CuPd(110)–rock salt-type KBr(110) interface by ML-r2SCAN+rVV10 with HSE06 band edges → n-type SBH 2.4 eV
triclinic CdCo2(AsO4)2 (P-1) by ML-r2SCAN+U and HSE06 → static dielectric constant 10
orthorhombic CaZrO3(010) with a cubic CoSi(100) overlayer by ML-r2SCAN+rVV10 (remark: this method failed a lab check) → work per unit area to separate the interface into two free surfaces 1.7 J/m2
cubic LiBr(100) with a cubic LuRh2(100) overlayer by ML-r2SCAN+rVV10 (remark: this method failed a lab check) → work per unit area to separate the interface into two free surfaces 0.9 J/m2
amorphous Ta62Al34Mg4 oxide by ML-DFT-r2SCAN (remark: a learned potential made the glass) → ε_s 14
orthorhombic ScRhCu2 (Pma2) by ML-DFT-r2SCAN → plasma energy 3.9 eV
hexagonal SrNi5 (P6/mmm) by ML-r2SCAN+rVV10 → compression modulus 129 GPa
FeNi in contact with 3C-SiC(001) by ML-r2SCAN with HSE06 band edges (remark: this method failed a lab check) → n-type SBH 0.6 eV